Surrogate-model predictions

{"formula": "bixbyite Y2O3", "case": "nearest-neighbor pair of yttrium at an oxygen site and a Sn_Y substitution", "xc": "ML-predicted HSE06", "fixed-charge binding energy (q = 0) [eV]": 2.9}